IrY–a-ZrO$_2$ interface by ML-DFT-r2SCAN (remark: a learned potential made the glass; this method failed a lab check) → effective work function 3.62 eV
AlSn–a-HfO$_2$ interface by ML-DFT-r2SCAN (remark: a learned potential made the glass; this method failed a lab check) → effective work function 3.61 eV
BiSi3 on amorphous ZrO2 by ML-DFT-r2SCAN (remark: a learned potential made the glass; this method failed a lab check) → effective work function 4.02 eV
largely disordered Zr$_3$Ca–a-Al$_2$O$_3$ interface by ML-DFT-r2SCAN (remark: a learned potential made the glass; this method failed a lab check) → effective work function 3.33 eV
BeTi–a-HfO$_2$ interface by ML-DFT-r2SCAN (remark: a learned potential made the glass; this method failed a lab check) → effective work function 3.58 eV
crystalline PtWC2 on amorphous Al2O3 by ML-DFT-r2SCAN (remark: a learned potential made the glass; this method failed a lab check) → effective work function 4.51 eV
PdW–a-HfO$_2$ interface by ML-DFT-r2SCAN (remark: a learned potential made the glass; this method failed a lab check) → effective work function 4.29 eV
crystalline AlV–a-HfSiO$_4$ interface by ML-DFT-r2SCAN (remark: a learned potential made the glass; this method failed a lab check) → effective work function 4.05 eV
Co$_3$Ba–a-ZrO$_2$ interface by ML-DFT-r2SCAN (remark: a learned potential made the glass; this method failed a lab check) → effective work function 3.57 eV
crystalline Ta$_3$ZrC$_4$–a-SiO$_2$ interface by ML-DFT-r2SCAN (remark: a learned potential made the glass; this method failed a lab check) → effective work function 3.87 eV
Cd$_3$C–a-HfSiO$_4$ interface by ML-DFT-r2SCAN (remark: a learned potential made the glass; this method failed a lab check) → effective work function 4.07 eV
crystalline Ta$_3$ZrC$_4$–a-HfO$_2$ interface by ML-DFT-r2SCAN (remark: a learned potential made the glass; this method failed a lab check) → effective work function 3.89 eV